In place of calculations or measurements, all entries below give a machine-learned model's estimate of what the named method would yield. Some random noise has been added.

For one Al atom in place of a host Si atom and Ru at a site normally held by Si side by side in Si, the neutral binding energy (referenced to the two isolated neutral defects, positive if pairing is favoured) at the ML-HSE06 level of theory is 0.30 eV.
Modelling the 1NN complex of Bi occupying one W site with the V_S defect in bulk 2H-WS2 with ML-HSE06, one finds that the binding energy (drop in energy from two distant neutral defects to one neutral pair) is 1.8 eV.
Result for SiGe, ordered as zinc blende (the real alloy is random) containing the Pt-on-Ge substitution and interstitial C as nearest neighbours, ML-HSE06 level, binding energy (cost of moving the two defects far apart, all species neutral): about 1.20 eV.
Density functional theory with ML-HSE06 puts the binding energy (neutral pair relative to its separate neutral parts, positive if bound) for one Cr atom in an interstitial position as a nearest neighbour of an interstitial B atom in Ge at 2.2 eV.
Q: What is the ML-HSE06 binding energy (separated minus paired, all defects neutral) for one Pd atom in an interstitial position and N substituting for Si on neighbouring sites in SiGe, ordered as zinc blende (the real alloy is random)? A: about 0.9 eV.
If you need the sequential binding energy (energy with which the preformed neutral cluster holds one further neutral interstitial) for a cluster of four Se substituted next to a vacancy in silicon after capturing an interstitial Ti atom, ML-HSE06 gives 0.48 eV.
Within ML-r2SCAN, the interfacial segregation energy for the Al_i defect at the interface that Ge(110) forms with NiAl (CsCl type) (remark: an idealized interface) comes to about -2.41 eV.
System: the first-neighbour pair formed by As occupying one Mo site and the Sr_Te substitutional defect in monolayer MoTe2; functional: ML-HSE06; binding energy (drop in energy from two distant neutral defects to one neutral pair): 2.0 eV.
We report the ML-HSE06 association energy (energy released on pairing, with all species neutral) for the nearest-neighbour configuration of a single Cr interstitial and the C_Se substitutional defect in bulk 2H-WSe2 as 2.18 eV.
If ML-r2SCAN is used for rock salt-type CaO(110) coated with Pd(111), with C at an areal density of 13.2 nm^-2 at the boundary (remark: not checked against measurements), the resulting film-substrate work of separation (including relaxation, with the impurity remaining on the surface where it is more stable) is 1.5 J/m2.
For Re(0001) in contact with YVO4(100) (zircon structure) across an interface containing B at 4.5 atoms per nm² (remark: not checked against measurements), ML-r2SCAN gives the work of adhesion (energy per area to part the interface into relaxed surfaces, leaving the impurity where the energy is lower) as 1.10 J/m2.
In the case of N on a host lattice site placed at the amorphous Ti0.8B0.2O1.63N0.18-on-SiGe(001) interface (remark: an idealized interface; a learned potential made the glass), the segregation energy per atom (most stable interface position minus a position inside the semiconductor) from ML-r2SCAN is about -1.8 eV.
System: Sn substituting for Ge with Mg on the Si sublattice as its nearest neighbour in SiGe; functional: ML-HSE06; binding energy (separated minus paired, all defects neutral): about 0.2 eV.
The defect binding energy (pair and separate parts all uncharged, positive means bound) for the first-neighbour pair formed by the Na_Si substitutional defect and substitutional Sr in Si, according to ML-HSE06, is about 2.3 eV.
For a defect pair in SiGe, ordered as zinc blende (the real alloy is random) with the vanadium interstitial next to a single O interstitial, we find the ML-HSE06 binding energy (separated minus paired, all defects neutral) to be 0.76 eV.
For the 1NN complex of F at an interstitial site with one La atom in place of a host Si atom in SiGe, ordered as zinc blende (the real alloy is random), the ML-HSE06 defect-pair binding energy (all species neutral, positive for attraction) is 1.6 eV.
